Estimates, from a fitted model

For each compound: ML-estimated bulk modulus [GPa]; ML-estimated atomic volume [Å³]; ML-estimated formation enthalpy [eV atom⁻¹]; ML-estimated θ_D [kelvins]; ML-estimated thermal conductivity [W/(m K)]
RbEu(CoAs)4 = 46.9 19.02 -0.54 240 9.4
Co0.37Zn0.63O = 148 11.01 -1.59 430 7.6
Zn2CuNaF7 = 70 11.79 -2.51 390 2.20
CeK2LuO6Zr = 100 15.84 -3.34 390 2.21
YSBr = 24.6 28.7 -2.33 210 2.85
TeI6 = 9.4 43.3 -0.09 100 0.495
Zn3Al2Ru3O12 = 190 10.28 -1.93 530 4.29
Ca3O8 = 85 12.06 -1.85 500 2.97
Cd0.13Sr0.87S = 55 26.2 -2.21 300 2.46
Tm2HfO5 = 151 13.74 -3.91 400 4.44
TlTmSr3Te4Se = 34.7 33.2 -1.64 180 0.67
SrAs1.6Bi0.4 = 41.2 27.4 -0.80 210 0.81
Y0.95Tm0.05Bi = 58 30.7 -1.07 210 6.9
NiMgSiO4 (Imma) = 170 9.64 -2.64 730 5.7
AuTi5 = 129 17.02 -0.19 350 14.6
NaEuFe4As4 = 56 17.85 -0.49 260 2.22
SrAl2S4 = 41.8 23.3 -1.74 340 2.29
Ta2Zn4O9 = 152 11.49 -2.42 390 3.33
Ni0.3Au0.7 = 173 15.07 0.03 210 92
Ta0.08Al0.88Co0.06Ni2.98 (Pm-3m) = 184 11.44 -0.40 470 21.7
EuRu0.15Pd2.85B0.32 = 131 16.79 -0.64 220 13.2
VMgMo = 115 16.52 0.03 360 17.6
Bi2Cu2BaSr2O8 = 74 15.07 -1.94 320 1.91
Zr0.96Mn0.04O2 = 184 11.34 -3.74 580 6.6